Surrogate-model predictions

3C-SiC [F-43m], substitutional B on the Si sublattice next to Mg in place of one C atom / estimated HSE06 / complex binding energy for total charge +2: 3.04 eV
monoclinic HfO2, nearest-neighbor pair of a N interstitial and Ag substituting for Hf / ML-HSE06 / defect-pair binding energy for Ag_Hf(-3) + N_i(-1) → Ag_Hf–N_i(-4): -0.21 eV